* Ba7RuGa6O18 [R-3, no. 148]: ML-r2SCAN frequency of the uppermost LO branch as q → 0 747 cm⁻¹
* Bi4Sb2O11 [Cm, no. 8]: ML-r2SCAN frequency of the uppermost LO branch as q → 0 763 cm⁻¹
* KRbS [P4/nmm, no. 129]: ML-r²SCAN+rVV10 frequency of the uppermost LO branch as q → 0 237 cm⁻¹
* K6CuTi2O8 [P-1]: ML-r2SCAN frequency of the uppermost LO branch as q → 0 821 cm⁻¹
* KSbO2 [C2/c]: ML-r²SCAN+rVV10 frequency of the uppermost LO branch as q → 0 670 cm⁻¹
* orthorhombic perovskite potassium calcium trichloride: ML-r²SCAN+rVV10 frequency of the uppermost LO branch as q → 0 310 cm⁻¹
* Ni4La2HfSb4 [I-42m, no. 121]: ML-r2SCAN frequency of the uppermost LO branch as q → 0 227 cm⁻¹
* KCo(SO4)2 [P-1]: ML-r2SCAN frequency of the uppermost LO branch as q → 0 1264 cm⁻¹
* HoTeO3I [Pnma, no. 62]: ML-r2SCAN frequency of the uppermost LO branch as q → 0 812 cm⁻¹
* UBa2TeO8 [P21/c, no. 14]: ML-r2SCAN frequency of the uppermost LO branch as q → 0 812 cm⁻¹
* Tl3AsSe3 (thallium arsenic selenide) [P213, no. 198]: ML-r²SCAN+rVV10 frequency of the uppermost LO branch as q → 0 250 cm⁻¹
* Ca5Hf2O12S [Pnma, no. 62]: ML-r2SCAN frequency of the uppermost LO branch as q → 0 1075 cm⁻¹
* Sr2YNbO6 [Pn-3]: ML-r2SCAN frequency of the uppermost LO branch as q → 0 777 cm⁻¹
* RbTlZn2I6 [Pnma]: ML-r²SCAN+U+rVV10 frequency of the uppermost LO branch as q → 0 211 cm⁻¹
* Sr2AsPF12 [P-1, no. 2]: ML-r2SCAN frequency of the uppermost LO branch as q → 0 878 cm⁻¹
* TlNaBr3Cl [Pc, no. 7]: ML-r²SCAN+rVV10 frequency of the uppermost LO branch as q → 0 264 cm⁻¹
* AlLi2F5 [Cmcm, no. 63]: ML-r2SCAN frequency of the uppermost LO branch as q → 0 781 cm⁻¹
* La5Al4N9 [Pbcm]: ML-r2SCAN frequency of the uppermost LO branch as q → 0 831 cm⁻¹
* Zr3PbO8 [I-42m, no. 121]: ML-r2SCAN frequency of the uppermost LO branch as q → 0 693 cm⁻¹
* AlNaTe2 [Fdd2, no. 43]: ML-r²SCAN+rVV10 frequency of the uppermost LO branch as q → 0 355 cm⁻¹
* GaPO3Se [P1, no. 1]: ML-r2SCAN frequency of the uppermost LO branch as q → 0 1185 cm⁻¹
* Ga3F8 [Immm, no. 71]: ML-r2SCAN frequency of the uppermost LO branch as q → 0 680 cm⁻¹
* Ba3P2O8 [R-3m, no. 166]: ML-r2SCAN frequency of the uppermost LO branch as q → 0 1090 cm⁻¹
* ordered Cd0.6Zn0.4S0.2Se0.8 [Imm2, no. 44]: ML-r²SCAN+rVV10 frequency of the uppermost LO branch as q → 0 303 cm⁻¹